* OsB2 on diamond(111): ML-r2SCAN with HSE06 band edges (remark: this method failed a lab check) Schottky barrier Φ<sub>n</sub> 4.62 eV
* ErPt<sub>2</sub>/6H-SiC(000-1) metal-semiconductor junction: ML-r2SCAN with HSE06 band edges (remark: this method failed a lab check; 4f levels left out) Schottky barrier Φ<sub>n</sub> 0.88 eV
* Zr<sub>5</sub>Ge<sub>3</sub>/β-Ga<sub>2</sub>O<sub>3</sub>(001) metal-semiconductor junction: ML-r2SCAN with HSE06 band edges (remark: this method failed a lab check) Schottky barrier Φ<sub>n</sub> -0.03 eV
* zirconium diboride/silicon(110) metal-semiconductor junction: ML-r2SCAN with HSE06 band edges (remark: this method failed a lab check) Schottky barrier Φ<sub>n</sub> 0.43 eV
* magnesium/O-terminated diamond(111) metal-semiconductor junction: ML-r2SCAN with HSE06 band edges (remark: this method failed a lab check) Schottky barrier Φ<sub>n</sub> 4.25 eV
* TaRh<sub>3</sub>/O-terminated diamond(111) metal-semiconductor junction: ML-r2SCAN with HSE06 band edges (remark: this method failed a lab check) Schottky barrier Φ<sub>n</sub> 3.65 eV
* titanium monotelluride/silicon(110) metal-semiconductor junction, with Mg segregated at the interface: ML-r2SCAN with HSE06 band edges (remark: this method failed a lab check) Schottky barrier Φ<sub>n</sub> 0.34 eV
* K on AlGaN2(0001): ML-r2SCAN with HSE06 band edges (remark: this method failed a lab check) Schottky barrier Φ<sub>n</sub> 0.52 eV
* copper disulfide/c-BN(001) metal-semiconductor junction: ML-r2SCAN with HSE06 band edges (remark: this method failed a lab check) Schottky barrier Φ<sub>n</sub> 3.42 eV
* Ti3Sb on InGaP2(001): ML-r2SCAN with HSE06 band edges (remark: this method failed a lab check) Schottky barrier Φ<sub>n</sub> 0.75 eV
* ScCo2 on 4H-SiC(000-1): ML-r2SCAN with HSE06 band edges (remark: this method failed a lab check) Schottky barrier Φ<sub>n</sub> 1.34 eV
* MoPt<sub>2</sub>Si<sub>3</sub>/InGaAs<sub>2</sub>(001) metal-semiconductor junction: ML-r2SCAN with HSE06 band edges (remark: this method failed a lab check) Schottky barrier Φ<sub>n</sub> 0.00 eV
* diyttrium carbide/zinc oxide (10-10) metal-semiconductor junction: ML-r2SCAN with HSE06 band edges (remark: this method failed a lab check) Schottky barrier Φ<sub>n</sub> -0.15 eV
* Hf<sub>5</sub>Ga<sub>3</sub>/AlGaSb<sub>2</sub>(110) metal-semiconductor junction: ML-r2SCAN with HSE06 band edges (remark: this method failed a lab check) Schottky barrier Φ<sub>n</sub> 0.34 eV
* YIn/SiGe(001) metal-semiconductor junction: ML-r2SCAN with HSE06 band edges (remark: this method failed a lab check) Schottky barrier Φ<sub>n</sub> 0.33 eV
* trivanadium silicide/AlGaN<sub>2</sub>(000-1) metal-semiconductor junction: ML-r2SCAN with HSE06 band edges (remark: this method failed a lab check) Schottky barrier Φ<sub>n</sub> 1.69 eV
* TiC on Si(001): ML-r2SCAN with HSE06 band edges (remark: this method failed a lab check) Schottky barrier Φ<sub>n</sub> 0.31 eV
* ErAu/c-BN(001) metal-semiconductor junction: ML-r2SCAN with HSE06 band edges (remark: this method failed a lab check; 4f levels left out) Schottky barrier Φ<sub>n</sub> 3.26 eV
* tantalum trialuminide/AlGaN<sub>2</sub>(0001) metal-semiconductor junction: ML-r2SCAN with HSE06 band edges (remark: this method failed a lab check) Schottky barrier Φ<sub>n</sub> 1.60 eV
* titanium carbide/AlGaAs<sub>2</sub>(001) metal-semiconductor junction: ML-r2SCAN with HSE06 band edges (remark: this method failed a lab check) Schottky barrier Φ<sub>n</sub> 0.66 eV
* Zr<sub>3</sub>Au/InAlP<sub>2</sub>(110) metal-semiconductor junction: ML-r2SCAN with HSE06 band edges (remark: this method failed a lab check) Schottky barrier Φ<sub>n</sub> 0.93 eV
* titanium monoboride/gallium phosphide (110) metal-semiconductor junction: ML-r2SCAN with HSE06 band edges (remark: this method failed a lab check) Schottky barrier Φ<sub>n</sub> 1.11 eV
* Ni<sub>3</sub>Sn<sub>4</sub>/4H-SiC(000-1) metal-semiconductor junction: ML-r2SCAN with HSE06 band edges (remark: this method failed a lab check) Schottky barrier Φ<sub>n</sub> 1.61 eV
* Nb<sub>3</sub>In/α-Ga<sub>2</sub>O<sub>3</sub>(0001) metal-semiconductor junction: ML-r2SCAN with HSE06 band edges (remark: this method failed a lab check) Schottky barrier Φ<sub>n</sub> 0.64 eV
* Ti<sub>2</sub>AlN/aluminum nitride (0001) metal-semiconductor junction: ML-r2SCAN with HSE06 band edges (remark: this method failed a lab check) Schottky barrier Φ<sub>n</sub> 3.25 eV
* cobalt/β-Ga<sub>2</sub>O<sub>3</sub>(-201) metal-semiconductor junction: ML-r2SCAN with HSE06 band edges (remark: this method failed a lab check) Schottky barrier Φ<sub>n</sub> 0.68 eV
* yttrium antimonide/aluminum nitride (000-1) metal-semiconductor junction: ML-r2SCAN with HSE06 band edges (remark: this method failed a lab check) Schottky barrier Φ<sub>n</sub> 2.40 eV
* Hf2Cu on Si(001): ML-r2SCAN with HSE06 band edges (remark: this method failed a lab check) Schottky barrier Φ<sub>n</sub> 0.28 eV
* cobalt aluminide/silicon(111) metal-semiconductor junction: ML-r2SCAN with HSE06 band edges (remark: this method failed a lab check) Schottky barrier Φ<sub>n</sub> 0.50 eV
* Ca2N on InAlAs2(110): ML-r2SCAN with HSE06 band edges (remark: this method failed a lab check) Schottky barrier Φ<sub>n</sub> 0.35 eV
* VNi<sub>2</sub>Ga/N-terminated diamond(110) metal-semiconductor junction: ML-r2SCAN with HSE06 band edges (remark: this method failed a lab check) Schottky barrier Φ<sub>n</sub> 2.44 eV
* Y<sub>2</sub>In/aluminum arsenide (001) metal-semiconductor junction: ML-r2SCAN with HSE06 band edges (remark: this method failed a lab check) Schottky barrier Φ<sub>n</sub> 0.38 eV